# Surrogate-model predictions for possibly hypothetical materials

[an ML model of a dielectric-dependent hybrid + SOC] KTaO3/La0.5Y0.5Al0.25Sc0.75O3 on NaTa0.25Nb0.75O3(001) (remark: this method failed a lab check): valence band offset E_v(KTaO3) − E_v(La0.5Y0.5Al0.25Sc0.75O3) = -0.3 eV